# Output of a DFT surrogate for known or invented materials (not simulated directly)

## Ba2Zn3AlGe4 (P-4m2)
ML-r²SCAN results
formation energy from the elements: -0.44 eV per atom

## KLiMgSnS4 (P422, tetragonal)
ML-r²SCAN+rVV10 results
formation energy from the elements: -1.22 eV per atom